Machine-learning estimates, not calculations

Q: What does estimated HSE06 give for interstitial Fe next to a vacant O site in monoclinic HfO2 (P21/c)?
A: The fixed-charge binding energy for v_O(+2) + Fe_i(+4) → v_O–Fe_i(+6) is -1.48 eV.

Q: What does estimated HSE06 give for the first-neighbour pair formed by one Cr atom in an interstitial position and an interstitial H atom in diamond cubic Si (Fd-3m)?
A: The binding energy (positive if they attract) (Fermi level at the conduction band's bottom) is 1.61 eV.

Task: estimate the ML-estimated HSE06 result for the Al_C-La_Si pair in 4H-SiC (P63mc).
Answer: reaction energy gain for Al_C(0) + La_Si(0) → Al_C–La_Si(0) 1.51 eV

Q: What does surrogate HSE06 give for a nearest-neighbor pair of an extra, interstitial F atom and a vacant N site in wurtzite GaN (P63mc)?
A: The pair binding energy (v_N(+1) + F_i(-1) → v_N–F_i(0)) is 1.72 eV.